# Approximate values from a learned model for known or invented materials (not simulated directly)

La12Al10ZnAg (Cmmm) / ML-r2SCAN / plasma frequency 2.33 eV
NiTiTe2 (P-3m1) / ML-r²SCAN, quasi-harmonic to first order / mean linear thermal expansion at 300 K by r2SCAN 17.7 10⁻⁶/K
Bi12HfO20 (I23) / ML-HSE06 / electronic permittivity 5.37
Y3Mn2Co7 (R-3m) / ML-r2SCAN / estimated band gap 0.00 eV
junction between germanium and Si1−xGex (x = 0.59375), coherently strained to (001)-oriented InP / ML-HSE06 + SOC (remark: this method failed a lab check) / electron barrier from the first layer into the second -0.06 eV
Lu4Ti3O12 (P-1) / ML-r2SCAN / electronic permittivity by r2SCAN 4.91
Li2RuAsO6 (Pc) / ML-r2SCAN / bulk modulus 131 GPa
CuReO4 (Fd-3m), (111) surface, from the bulk band edges / ML-r2SCAN / ionization energy 6.18 eV
P63/mmc Zr(0001) on P-421m BaSe3(100) / ML-r²SCAN+rVV10 with HSE06 band edges (remark: this method failed a lab check) / electron barrier 1.00 eV
magnesium heptaboride (MgB7) (Imma), Li_Mg defect / an ML model of the study of a defect (r²SCAN, against HSE06's band edges) (remark: further charges may be stable) / defect's formation energy in mid-gap, under the growth that favours it 0.13 eV
Nb3Zr9O4 (R32), (01-15) facet / ML-r2SCAN / work function 3.40 eV
tungsten (W), dilute Ir dopant / ML-r2SCAN / heat of solution from its element 0.73 eV
1T-TaSe2–1L arsenene interface / ML-r²SCAN+rVV10 with HSE06 band edges (remark: this method failed a lab check) / electron barrier 1.26 eV
RbYVBr6 (P-31c) / ML-HSE06 / electronic permittivity 2.90
tetragonal zirconia (100)/monoclinic Cu2SiSe3 (010) stack / ML-r²SCAN+rVV10 with HSE06 band edges / valence offset (film less substrate) -3.96 eV
CrB2O6 (Pnma) / ML-HSE06 / estimated band gap 3.22 eV
YSbTe (I4/mmm) / ML-r²SCAN+rVV10 / plasma frequency 4.16 eV
LaSc3P4S16 (P1), neutral V_Sc defect, Sc-rich / ML-r²SCAN+U / formation energy 7.48 eV
CaAu2Sn2 (P4/nmm) / ML-r2SCAN / plasma frequency 5.26 eV
Ca3LaMo2O8 (Amm2) / ML-r²SCAN+U / electron effective mass 2.37 electron masses
cobalt disilicide (111)–1L tin disulfide interface / ML-r²SCAN+rVV10 with HSE06 band edges (remark: this method failed a lab check) / electron barrier 0.15 eV
NaTa3O8 (P2_1/m), (10-1) facet / ML-RPBE / adsorption energy of N by RPBE 2.58 eV
Cd2SeTe (110)/lanthanum monosilicide interface / ML-r2SCAN / interface energy -1.08 J/m²
CsRb2Cd2Cl7 (I4/mmm) / ML-HSE06 / estimated band gap 3.97 eV